Compound, Symmetry, Case, Functional, Remark, Result
CV2O6, "Pmn21, #31", -, "ML-HSE06, on the structure from r2SCAN+U", -, clamped-ion dielectric permittivity ε(∞) 4.43
titanium dioxide(1 1 1), "Pa-3, #205", from the bulk band edges, ML-HSE06, -, ionization energy 8.29 eV
"Pmn21 Te2SO7(010) on P-421m BaSe3(100), fit 3", -, -, ML-r2SCAN+rVV10, this method failed a lab check, work per unit area to separate the interface into two free surfaces 0.22 J/m2
RhIrZnGa, "F-43m, #216", -, ML-r2SCAN, -, formation energy from the elements -0.55 eV per atom
Ta3Be/amorphous HfO2 gate stack, -, -, ML-r2SCAN, a learned potential made the glass, unrelaxed work of separation 3.37 J/m2
1L PbI2 supported on RhTe2, -, -, ML-r2SCAN+rVV10 with HSE06 band edges, this method failed a lab check, barrier height Φ_Bn 0.78 eV
Ra3Mo2O9, R-3c, -, ML-HSE06, -, predicted E_gap 4.21 eV
MnFe3SiRu3, Ibam, -, ML-r2SCAN, -, predicted E_gap 0.00 eV